Compound, Symmetry, System, Functional, Remark, Result
Y6ZrGe2S14, P3, -, ML-r²SCAN, -, predicted least direct gap slope with log volume 0.6 eV
C34H44, P-1, -, ML-r2SCAN shifted to the HSE06 gap, -, refractive index at long wavelengths 1.7
SrMgZn4Sn2, R-3m, -, ML-r²SCAN, -, plasmonic quality −ε1/ε2 at 633 nm 0.2
Ti3N, Pnma, -, ML-r²SCAN, -, absorption of a small sphere in water (700 to 1350 nm) 4.8 μm²/μm³
MnFe(CO3)2, P-1, -, ML-r2SCAN+U, -, volume 10.0 Å³/atom
Cu2AlPd, R-3m, -, ML-r²SCAN, -, rms Fermi velocity 9 ×10⁵ m/s
KYGeTe4, P2_1, T = 300 K, ML-r²SCAN, -, heat capacity weighted anharmonic linewidth percent of frequency 3.0
SrAmCl4, Pbcm, -, ML-r2SCAN shifted to the HSE06 gap, -, birefringence at long wavelengths 0.024
TlAgCu2Br4, P2_1/c, -, ML-r2SCAN+SOC, -, valence spin splitting 0.0 meV
Nb2AsPS10, P1, -, ML-r²SCAN, -, hole density of states mass 5 m_e
BiCrZrO6, P4_2nm, T = 300 K, ML-r2SCAN+U, -, median lifetime (heat carriers) 18 ps
TmScO3, Pnma, -, ML-r²SCAN, -, Young's modulus 232 GPa
Ag3GeSn2, Pm, -, ML-r²SCAN, -, plasmonic quality −ε1/ε2 at 633 nm 0.8
Cs2LiInBr6, Fm-3m, -, ML-r2SCAN+rVV10, -, widest phonon gap 29 cm-1
LaAuSi, P6_3mc, -, ML-r²SCAN, -, sunlight absorbed by an opaque piece 50 %
Ba6Ra4Eu5Si10S35, P-42_1m, -, ML-r2SCAN and HSE06, -, size of hydrostatic d 0.3 pC/N
Sr3Ga3Si4GeAu6, P-3m1, -, ML-r²SCAN, -, reflectance (450 nm) 51 %
Zn2Si2SbAs3, C2, "C on As's site, in the growth that favours it most", ML-r2SCAN with HSE06 band edges, further charges may be stable, formation energy with Fermi level at valence band top (charge -1) 2.4 eV
NdAl3O6, C2/c, -, ML-r²SCAN, -, highest longitudinal phonon frequency at gamma 957 cm-1
Cd2PdTiO6, P1, -, ML-r²SCAN, -, r2SCAN gap without the coupling 1.3 eV
trigonal Si3N4(10-10)/InSe(0001) (P6_3/mmc) heterojunction, -, -, ML-r2SCAN+rVV10 with HSE06 band edges, -, conduction offset (film less substrate) 4.5 eV
Ta(110)/VB(101), -, -, ML-r2SCAN+rVV10, this method failed a lab check, work of adhesion (at most twice the metal's surface energy) 5 J/m²
Sr3RhMn2O9, P4/mmm, -, ML-r²SCAN, -, mean field temperature 554 K
Tc9Al8Ge10, Pmm2, -, ML-r²SCAN, -, least unscreened plasma energy over polarisations 1.1 eV